Gd7PtSeS2 (01-11) (P-3m1) by ML-r2SCAN+rVV10 → surface energy 1.0 J/m^2
TiMo2Bi (110) (P42/mmc) by ML-r2SCAN meta-GGA → surface energy 1.6 J/m^2